Values estimated by a neural network for real and hypothetical materials (not first-principles results):

At the ML-DD-RSH-CAM with spin-orbit coupling level, CsGe$_{2}$F$_{5}$ [P1] shows an estimated band gap of 7.24 eV.
According to ML-HSE06, Ti$_{7}$SnO$_{16}$ [P2$_{1}$/m] has an estimated band gap of 3.74 eV.
At the ML-HSE06 level, KSiAl$_{3}$ [Pnma] shows an estimated band gap of 0.00 eV.
At the ML-HSE06 level, DyCrTeO6 [P-31c] (remark: 4f levels left out) shows an estimated band gap of 4.52 eV.
At the ML-HSE06 level, Rb6Ba3Ce6NiS19 [P3m1] shows an estimated band gap of 1.90 eV.
At the ML-HSE06 level, TlSnSbO$_{6}$ [P312] shows an estimated band gap of 1.90 eV.
At the ML-HSE06 level, Y$_{7}$Te$_{2}$PdS$_{3}$ [Cmcm] shows an estimated band gap of 0.00 eV.
According to an ML model of an optimally tuned hybrid, Mg$_{6}$SiO$_{8}$ [Fm-3m] has an estimated band gap of 8.81 eV.
At the ML-HSE06 level, CaPt$_{5}$Cu$_{2}$ [I4/mmm] shows an estimated band gap of 0.00 eV.
At the ML-HSE06 level, La$_{6}$As$_{2}$PS$_{3}$ [C2/m] shows an estimated band gap of 0.00 eV.
At the ML-HSE06 level, CaSc$_{4}$ [I4/mmm] shows an estimated band gap of 0.00 eV.
At the ML-HSE06 level, PbGa$_{2}$O$_{4}$ [Pnma] shows an estimated band gap of 3.61 eV.